ML-r²SCAN gives the Y/ZnO (0001) interface an interface energy of -7.10 J/m2.

ML-r²SCAN gives Ti2In5 on GaP(001) an interface energy of 0.70 J/m2.

ML-r²SCAN predicts that the Be/SiGe (001) interface has an interface energy of 1.65 J/m2.

ML-r²SCAN predicts that the ScPd₂Ga/InP (110) interface has an interface energy of 0.25 J/m2.

ML-r²SCAN predicts that the RhSn₂/InGaP₂ (110) interface has an interface energy of 0.79 J/m2.

ML-r²SCAN gives the YCu₂/Si (001) interface, with segregated Ti an interface energy of -0.27 J/m2.

ML-r²SCAN predicts that Ni3Sb on BP(001) has an interface energy of 0.82 J/m2.

ML-r²SCAN predicts that the α-FeSi₂/BP (001) interface has an interface energy of 1.68 J/m2.

ML-r²SCAN gives ZrVSi on InAs(110) an interface energy of 0.23 J/m2.

ML-r²SCAN predicts that the HfOs/Si (001) interface, with segregated Bi has an interface energy of 1.23 J/m2.

ML-r²SCAN gives the Sb/AlGaN₂ (10-10) interface an interface energy of 1.69 J/m2.

ML-r²SCAN predicts that the Sc₃In/CdS (000-1) interface has an interface energy of -2.68 J/m2.

ML-r²SCAN gives the Cu₂As/GaP (001) interface an interface energy of 0.54 J/m2.

ML-r²SCAN gives Be on diamond(001) an interface energy of 3.63 J/m2.

ML-r²SCAN predicts that the Mg₅Ga₂/Si (001) interface has an interface energy of 0.75 J/m2.

ML-r²SCAN predicts that the MgAu/CdS (0001) interface has an interface energy of -0.25 J/m2.

ML-r²SCAN predicts that the YGa₆/4H-SiC (0001) interface has an interface energy of 1.49 J/m2.

ML-r²SCAN predicts that PdSb2 on AlGaSb2(001) has an interface energy of 0.72 J/m2.

ML-r²SCAN predicts that the CoSi₂/ZnO (000-1) interface has an interface energy of -1.30 J/m2.

ML-r²SCAN gives the ZrNi₂Si₂/Si (001) interface an interface energy of 1.27 J/m2.

ML-r²SCAN predicts that the TiAl₃/O-terminated diamond (111) interface has an interface energy of -6.04 J/m2.

ML-r²SCAN gives the AuSn/GaN (10-10) interface an interface energy of 1.34 J/m2.

ML-r²SCAN gives the AuSn/ZnTe (001) interface an interface energy of 0.59 J/m2.

ML-r²SCAN predicts that the YNi/CdS (000-1) interface has an interface energy of -2.29 J/m2.

ML-r²SCAN predicts that the V₂C/AlN (0001) interface has an interface energy of 2.91 J/m2.

ML-r²SCAN predicts that the AuSn/diamond (001) interface has an interface energy of 4.38 J/m2.

ML-r²SCAN gives the ScSb/CdSe (10-10) interface an interface energy of -0.64 J/m2.

ML-r²SCAN gives the NiP/GaN (10-10) interface an interface energy of 1.55 J/m2.

ML-r²SCAN predicts that the CoSn₂/BeTe (110) interface has an interface energy of 0.67 J/m2.

ML-r²SCAN predicts that Ti3Cu4 on AlN(10-10) has an interface energy of 1.60 J/m2.

ML-r²SCAN predicts that the NiB/AlGaN₂ (10-10) interface has an interface energy of 1.47 J/m2.

ML-r²SCAN gives NiB on BeTe(110) an interface energy of 1.24 J/m2.